Estimated by a model fitted to DFT

At the surrogate HSE level, Na on Hf's site next to Y on Hf's site in monoclinic HfO2 [P21/c] (remark: shallow levels aren't counted) shows an ε(2−/1−) − E_v of 1.17 eV.
According to ML-predicted HSE, a substitutional Si impurity at the O site adjacent to a substitutional C impurity at the Al site (Si_{O}–C_{Al}) in sapphire (aluminium oxide) has a complex binding energy (energy released on pairing) for (C_{Al}–Si_{O}) (q = -1) from C_{Al} (q = 0) + Si_{O} (q = -1) of 5.15 eV.
According to surrogate HSE, Si on C's site next to a vacancy of C in 4H-SiC [P63mc] has a complex binding energy (energy released on pairing) for (Si_{C}–Vac_{C}) (q = +2) from Si_{C} (q = 0) + Vac_{C} (q = +2) of 0.81 eV.